Machine-learning estimates, not calculations

We ran surrogate r2SCAN+rVV10 on Pm-3m MgPd(110) on P21/c Pb2O3(100) (remark: this method failed a lab check: work of separation) and found that its ideal work of separation (W<sub>sep</sub>) is 1.95 J m-2.

When I4/mcm W<sub>5</sub>Si<sub>3</sub>(101)/Pm-3m ScPt<sub>3</sub>(111) is calculated with surrogate r2SCAN+rVV10, the ideal work of separation (W<sub>sep</sub>) is 4.23 J m-2.

When Fm-3m ThN(100)/P6<sub>3</sub>mc MgTe(10-10) is calculated with surrogate r2SCAN+rVV10 (remark: this method failed a lab check: work of separation), the ideal work of separation (W<sub>sep</sub>) is 0.88 J m-2.

When P6322 BaAl2O4(10-10) on P-31m SrSb2O6(11-20) is calculated with surrogate r2SCAN+rVV10, the ideal work of separation (W<sub>sep</sub>) is 2.08 J m-2.

When Fm-3m Au(111) on Fd-3m Co3O4(111) is calculated with surrogate r2SCAN+rVV10 (remark: this method failed a lab check: work of separation), the ideal work of separation (W<sub>sep</sub>) is 1.7 J m-2.

When Pm-3m ScPt<sub>3</sub>(100)/Ccce AuSn<sub>4</sub>(010) is calculated with surrogate r2SCAN+rVV10, the ideal work of separation (W<sub>sep</sub>) is 2.83 J m-2.

When Mg(0001) on BaSO<sub>4</sub>(100) is calculated with surrogate r2SCAN+rVV10 (remark: this method failed a lab check: a work of adhesion's change between two substrates), the separation work is 0.64 J m-2.

When I4/mmm MoSi2(001) on P63/m PrBr3(11-20) is calculated with surrogate r2SCAN+rVV10 (remark: this method failed a lab check: work of separation), the ideal work of separation (W<sub>sep</sub>) is 0.39 J m-2.

We ran surrogate r2SCAN+rVV10 on P4/mcc NbTe<sub>4</sub>(110)/Pm-3m TlCl(110) (remark: this method failed a lab check: work of separation) and found that its ideal work of separation (W<sub>sep</sub>) is 0.26 J m-2.

We ran surrogate r2SCAN+rVV10 on Fd-3m SrPd<sub>2</sub>(100)/Cmcm VB(010) and found that its ideal work of separation (W<sub>sep</sub>) is 3.13 J m-2.

When Pm-3m CuAu<sub>3</sub>(100)/Cmcm ZrSi<sub>2</sub>(010) is calculated with surrogate r2SCAN+rVV10, the ideal work of separation (W<sub>sep</sub>) is 3.15 J m-2.

When I-42d CaGeN<sub>2</sub>(110)/Fd-3m C(110) is calculated with surrogate r2SCAN+rVV10, the ideal work of separation (W<sub>sep</sub>) is 2.39 J m-2.